Machine-learning estimates, not calculations

* diyttrium carbide (0001) (R-3m) grown on tantalum disilicide (10-10) (P6_422): ML-r²SCAN+rVV10 ideal work of separation 3.05 J/m^2
* nickel disilicide (111) (Fm-3m) grown on silica(101) (P4_12_12): ML-r²SCAN+rVV10 (remark: this method failed a lab check: work of separation) ideal work of separation 2.15 J/m^2
* titanium silicon carbide (0001) (P6_3/mmc) grown on diplatinum silicide (100) (I4/mmm): ML-r²SCAN+rVV10 ideal work of separation 4.69 J/m^2
* cadmium cyanamide (01-12) (R-3m) grown on neodymium nitride (100) (Fm-3m): ML-r²SCAN+rVV10 ideal work of separation 1.05 J/m^2
* Cu2SiS3(010) (Cc) grown on tin selenide (100) (Pnma): ML-r²SCAN+rVV10 ideal work of separation 0.28 J/m^2
* trinickel diselenide (11-20) (R32) grown on dinickel boride (101) (I4/mcm): ML-r²SCAN+rVV10 ideal work of separation 3.64 J/m^2
* I4/mmm In(101) on P-421m AgYTe2(001): ML-r²SCAN+rVV10 (remark: this method failed a lab check: work of separation) ideal work of separation 0.49 J/m^2
* P4132 Nb3Al2C(100) on I4/mmm In(001): ML-r²SCAN+rVV10 ideal work of separation 2.42 J/m^2
* Fm-3m ZrB12(100) on Pmc21 AlGaN2(100) [wurtzite (11-20)]: ML-r²SCAN+rVV10 (remark: this method failed a lab check: work of separation) ideal work of separation 3.45 J/m^2
* I4/mcm Ta2Ni(110) on P-6m2 TaN(11-20): ML-r²SCAN+rVV10 ideal work of separation 4.78 J/m^2
* YNiBi(100) (F-43m) grown on 4H silicon carbide (10-10): ML-r²SCAN+rVV10 ideal work of separation 2.46 J/m^2
* nickel chloride (0001) (R-3m) grown on 4H silicon carbide (0001)A: ML-r²SCAN+rVV10 ideal work of separation 0.4 J/m^2
* AuSn(10-10) (P6_3/mmc) grown on niobium nitride (100) (Fm-3m): ML-r²SCAN+rVV10 ideal work of separation 1.13 J/m^2
* lithium(110) (Im-3m) grown on dinickel boride (110) (I4/mcm): ML-r²SCAN+rVV10 ideal work of separation 2.86 J/m^2
* R-3c Ni3C(01-12) on Fm-3m PtIn2(111): ML-r²SCAN+rVV10 ideal work of separation 2.79 J/m^2
* C2 Ni5Ge3(100) on F-43m HoNiSb(110): ML-r²SCAN+rVV10 (remark: this method failed a lab check: work of separation) ideal work of separation 2.56 J/m^2
* Pnma ZrPtGe(101) on Pm-3m Ti3AlN(100): ML-r²SCAN+rVV10 ideal work of separation 3.26 J/m^2
* HfSiS(001) (P4/nmm) grown on calcium oxide (100) (Fm-3m): ML-r²SCAN+rVV10 (remark: this method failed a lab check: work of separation) ideal work of separation 0.63 J/m^2
* sodium chloride (110) (Fm-3m) grown on tin dioxide (110) (P4_2/mnm): ML-r²SCAN+rVV10 ideal work of separation 0.73 J/m^2
* R-3 MgTiO3(01-12) on 4H SiC(11-20): ML-r²SCAN+rVV10 ideal work of separation 3.1 J/m^2
* iron(II) fluoride (101) (P4_2/mnm) grown on indium monosulfide (010) (Pnnm): ML-r²SCAN+rVV10 ideal work of separation 0.98 J/m^2
* R3c BiFeO3(11-20) on Pnma YScO3(001): ML-r²SCAN+rVV10 ideal work of separation 3.05 J/m^2
* sodium telluride (110) (Fm-3m) grown on NaMgAs(001) (P4/nmm): ML-r²SCAN+rVV10 ideal work of separation 0.32 J/m^2
* RbHoO2(10-11) (R-3m) grown on neodymium oxysulfide (0001) (P-3m1): ML-r²SCAN+rVV10 ideal work of separation 0.87 J/m^2
* rubidium iodide (100) (Fm-3m) grown on potassium bromate (11-20) (R3m): ML-r²SCAN+rVV10 ideal work of separation 0.23 J/m^2
* ThNi2(0001) (P6/mmm) grown on calcium iodide (0001) (P-3m1): ML-r²SCAN+rVV10 (remark: this method failed a lab check: work of separation) ideal work of separation 0.41 J/m^2
* Fm-3m HoTe(100) on P-42m AgIn5Se8(001): ML-r²SCAN+rVV10 (remark: this method failed a lab check: work of separation) ideal work of separation 0.88 J/m^2
* trinickel boride (001) (Pnma) grown on tantalum monoboride (010) (Cmcm): ML-r²SCAN+rVV10 ideal work of separation 5.77 J/m^2
* nickel(II) sulfide (02-21) (R3m) grown on barium titanate (11-20) (R3m): ML-r²SCAN+rVV10 (remark: this method failed a lab check: work of separation) ideal work of separation 0.87 J/m^2
* InGaP2(100) (P-4m2) [zincblende (110)] grown on Ba3As2O8(0001) (R-3m): ML-r²SCAN+rVV10 ideal work of separation 0.3 J/m^2
* niobium digermanide (10-10) (P6_222) grown on copper indium sulfide (101) (I-42d): ML-r²SCAN+rVV10 (remark: this method failed a lab check: work of separation) ideal work of separation 1.51 J/m^2
* scandium dodecaboride (111) (Fm-3m) grown on nickel antimonide (0001) (P6_3/mmc): ML-r²SCAN+rVV10 ideal work of separation 4.12 J/m^2